NH4Li(HCO2)Cl2 (C2/c); ML-r²SCAN+U+rVV10 and HSE06; electronic polarizability α_e 11.9 Å³ per formula unit